Within ML-r2SCAN+rVV10, Cs2Li2BeAl2As4 (Ibam) is found to have a shear modulus G of 23.0 GPa. Within ML-r2SCAN meta-GGA, the (0001) facet of La2SBr2 (R-3m) is found to have a surface energy of 0.03 J/m².